# Learned estimates of DFT results for real and hypothetical materials (not simulated directly)

compound  symmetry  case  theory  solution energy E$_{sol}$ (elemental solute reference) [eV]
bismuth (Bi)  R-3m  dilute Ti impurity  ML-r2SCAN+rVV10  1.36